Q: What does ML-r2SCAN give for LiBiP2O7 [P21] (at 300 K)?
A: The isotopically pure lattice thermal conductivity is 1.57 W/m-K.